Surrogate-model predictions

{"compound": "monoclinic HfO2", "system": "O_i-Cu_Hf", "method": "surrogate HSE", "binding energy for Cu_Hf^0 + O_i^+1 -> (Cu_Hf–O_i)^+1 (isolated defects minus complex) [eV]": 1.68}
{"compound": "diamond cubic Si", "system": "C_i-V_Si", "method": "ML-estimated HSE", "binding energy for neutral pair from neutral constituents (isolated defects minus complex) [eV]": 3.23}
{"compound": "InGaZnO4", "space_group": "#10", "system": "Lu_Ga-Hf_In, long-range-ordered alloy", "method": "estimated HSE", "binding energy for Hf_In^+1 + Lu_Ga^0 -> (Hf_In–Lu_Ga)^+1 (isolated defects minus complex) [eV]": 0.14}
{"compound": "theta-Al2O3", "space_group": "#12", "system": "Na_i-H_i", "method": "ML-estimated HSE", "binding energy for H_i^-1 + Na_i^+1 -> (H_i–Na_i)^0 (isolated defects minus complex) [eV]": 0.93}